Surrogate-model predictions:

1. Ca4Sb2O(001)/CdCN2(01-12) stack: ML-r²SCAN+rVV10 (remark: this method failed a lab check) work of separation 0.68 J/m²
2. PtGeSe [Pca21, #29], I incorporated on the Se sublattice (ISe): ML-HSE06 (remark: further charges may be stable) transition level above valence band (+1/0) 0.84 eV
3. Li4Ge [I4/m, #87], (110) facet: ML-r2SCAN work function 2.63 eV
4. hexagonal BN(0001)/Sr2Ta2O7(010) stack: ML-r²SCAN+rVV10 (remark: this method failed a lab check) work of separation 0.40 J/m²